Estimates for ideal, clean interfaces

Pm-3m ZrRu(110) on P63/mmc Nb2AlC(10-10)
functional: surrogate r2SCAN+rVV10
work of separation per unit area: 3.34 J m-2